Estimates for ideal, clean interfaces

ML-r²SCAN+rVV10 run on Al (110) [Fm-3m]/Ta2GaC (0001) [P6_3/mmc] junction finished: work of separation = 3.88 J/m²
ML-r²SCAN+rVV10 run on I4/m Nb4N5(100) on P63/mmc Re(10-10) finished: work of separation = 3.28 J/m²
ML-r²SCAN+rVV10 run on ZrTe (11-20) [P-6m2]/TiAl3 (001) [I4/mmm] junction finished: work of separation = 2.37 J/m²
ML-r²SCAN+rVV10 run on Cmcm ZrSi(111) on Pnnm NiSb2(010) finished: work of separation = 1.56 J/m²
ML-r²SCAN+rVV10 run on Mo2N (001) [I4_1/amd]/NiB (111) [Cmcm] junction finished: work of separation = 3.23 J/m²
ML-r²SCAN+rVV10 run on LaZn5 (10-10) [P6/mmm]/NdSF (001) [P4/nmm] junction (remark: this method failed a lab check: work of separation) finished: work of separation = 1.43 J/m²
ML-r²SCAN+rVV10 run on interface between Pb (001) and ZnO (11−20) (remark: this method failed a lab check: a work of adhesion's change between two substrates) finished: work of separation = 0.65 J/m²
ML-r²SCAN+rVV10 run on Ti5Se4 (110) [I4/m]/Bi12SiO20 (110) [I23] junction (remark: this method failed a lab check: work of separation) finished: work of separation = 1.37 J/m²
ML-r²SCAN+rVV10 run on Ta5N6 (0001) [P6_3/mcm]/InF3 (0001) [R-3c] junction (remark: this method failed a lab check: work of separation) finished: work of separation = 3.38 J/m²
ML-r²SCAN+rVV10 run on interface between Na (110) and Y2SiO5 (001) (remark: this method failed a lab check: a work of adhesion's change between two substrates) finished: work of separation = 0.72 J/m²
ML-r²SCAN+rVV10 run on YPt3 (110) [Pm-3m]/KSmS2 (10-14) [R-3m] junction (remark: this method failed a lab check: work of separation) finished: work of separation = 1.78 J/m²
ML-r²SCAN+rVV10 run on Re (10-10) [P6_3/mmc]/HgIn (01-12) [R-3m] junction finished: work of separation = 2.69 J/m²
ML-r²SCAN+rVV10 run on VH2 (111) [Fm-3m]/AgGaTe2 (110) [I-42d] junction (remark: this method failed a lab check: work of separation) finished: work of separation = 0.62 J/m²
ML-r²SCAN+rVV10 run on Immm Nb3B4(001) on P6322 Ni3N(10-11) finished: work of separation = 5.11 J/m²
ML-r²SCAN+rVV10 run on Pm-3m VIr3(110) on Pmc21 InGaN2(100) [wurtzite (11-20)] (remark: this method failed a lab check: work of separation) finished: work of separation = 2.82 J/m²
ML-r²SCAN+rVV10 run on Pm-3m LaMg(110) on P4/nmm PaAs2(001) finished: work of separation = 1.78 J/m²
ML-r²SCAN+rVV10 run on NbB2 (10-11) [P6/mmm]/CoSi (111) [P2_13] junction finished: work of separation = 3.62 J/m²
ML-r²SCAN+rVV10 run on R-3m B6O(01-12) on I41/amd SrCu2O2(100) finished: work of separation = 2.52 J/m²
ML-r²SCAN+rVV10 run on ScSi (010) [Cmcm]/ZrO2 (110) [Fm-3m] junction (remark: this method failed a lab check: work of separation) finished: work of separation = 2.19 J/m²
ML-r²SCAN+rVV10 run on Ge (100) [Fd-3m]/Cu2ZnGeTe4 (100) [I-4] junction finished: work of separation = 1.09 J/m²
ML-r²SCAN+rVV10 run on SbI3 (0001) [R-3]/GeS (100) [Pnma] junction finished: work of separation = 0.29 J/m²
ML-r²SCAN+rVV10 run on Co2B (101) [I4/mcm]/KMgF3 (100) [Pm-3m] junction (remark: this method failed a lab check: work of separation) finished: work of separation = 0.8 J/m²
ML-r²SCAN+rVV10 run on Pm-3m NdCd(110) on P42/mnm CrO2(110) finished: work of separation = 3.35 J/m²
ML-r²SCAN+rVV10 run on BaI2 (100) [Pnma]/ZnAl2Se4 (100) [I-4] junction finished: work of separation = 0.67 J/m²